Neural-network predictions for known or invented materials

compound; symmetry; theory; plasma frequency [eV]
RhPd2Al3; P-3m1; ML-DFT-r2SCAN; 6.47